Surrogate-model predictions

According to estimated r2SCAN+rVV10, SrMg(110) (Pm-3m) on Nb4AlC3(0001) (P63/mmc) has a work of separation of 2.22 J/m2.